- Zn(0001)–MoSi2(101) interface: ML-r²SCAN+rVV10 (remark: this method failed a lab check) min(W_sep, 2γ_metal) 1.12 J/m2
- RuAl(110)–Pd2Si(0001) interface: ML-r²SCAN+rVV10 (remark: this method failed a lab check) min(W_sep, 2γ_metal) 3.33 J/m2
- Zn(0001)–brookite-structured TiO2(110) interface: ML-r²SCAN+rVV10 (remark: this method failed a lab check) min(W_sep, 2γ_metal) 0.59 J/m2
- Pt3Sn(111)–ZnF2(100) interface: ML-r²SCAN+rVV10 (remark: this method failed a lab check) min(W_sep, 2γ_metal) 0.467 J/m2